ML-r²SCAN+rVV10 gives Ir(111) on MoO2(010) (tugarinovite structure) (remark: this method failed a lab check) an interfacial work of adhesion (bounded above by 2γ of the metal) of 1.50 J/m².